{"compound": "film of Ta(110) on Al-terminated AlB2(10−14)", "method": "ML-r2SCAN+rVV10", "remark": "this method failed a lab check", "W_sep [J m-2]": 3.99}
{"compound": "TiAl(101) on Ga2O3(0001) (corundum structure)", "method": "ML-r2SCAN+rVV10", "remark": "this method failed a lab check", "W_sep [J m-2]": 1.90}
{"compound": "film of Pd(001) on BiOCl(001)", "method": "ML-r2SCAN+rVV10", "remark": "this method failed a lab check", "W_sep [J m-2]": 0.68}
{"compound": "film of Li(110) on Pd2Si(11−21)", "method": "ML-r2SCAN+rVV10", "remark": "this method failed a lab check", "W_sep [J m-2]": 2.33}
{"compound": "Sb(0001) on BaF2(110) (fluorite structure)", "method": "ML-r2SCAN+rVV10", "remark": "this method failed a lab check", "W_sep [J m-2]": 0.19}
{"compound": "film of Co(0001) on V-terminated SrVO3(001)", "method": "ML-r2SCAN+rVV10", "remark": "this method failed a lab check", "W_sep [J m-2]": 1.90}
{"compound": "Pb(111) on LaScO3(001) (orthorhombic perovskite structure)", "method": "ML-r2SCAN+rVV10", "remark": "this method failed a lab check", "W_sep [J m-2]": 0.58}
{"compound": "film of NiAl(110) on Ti-terminated Ti2AlN(0001)", "method": "ML-r2SCAN+rVV10", "remark": "this method failed a lab check", "W_sep [J m-2]": 4.43}
{"compound": "film of Zr(0001) on MoB(110)", "method": "ML-r2SCAN+rVV10", "remark": "this method failed a lab check", "W_sep [J m-2]": 4.36}
{"compound": "Ag(001) on SnO2(110) (rutile structure)", "method": "ML-r2SCAN+rVV10", "remark": "this method failed a lab check", "W_sep [J m-2]": 1.33}
{"compound": "film of AgMg(110) on KBr(001)", "method": "ML-r2SCAN+rVV10", "remark": "this method failed a lab check", "W_sep [J m-2]": 0.30}
{"compound": "film of Ce(001) on ZnTiO3(10−14)", "method": "ML-r2SCAN+rVV10", "remark": "this method failed a lab check", "W_sep [J m-2]": 2.30}
{"compound": "CuZn(110) on TiO2-ended BaTiO3(001) (cubic perovskite structure)", "method": "ML-r2SCAN+rVV10", "remark": "this method failed a lab check", "W_sep [J m-2]": 1.09}
{"compound": "AgMg(110) on Ga2O3(11−20) (corundum structure)", "method": "ML-r2SCAN+rVV10", "remark": "this method failed a lab check", "W_sep [J m-2]": 1.72}
{"compound": "In(101) on Ti-ended PbTiO3(100) (tetragonal perovskite structure)", "method": "ML-r2SCAN+rVV10", "remark": "this method failed a lab check", "W_sep [J m-2]": 0.69}
{"compound": "Pt3Sn(111) on NbSi2(11−21) (C40 structure)", "method": "ML-r2SCAN+rVV10", "remark": "this method failed a lab check", "W_sep [J m-2]": 3.53}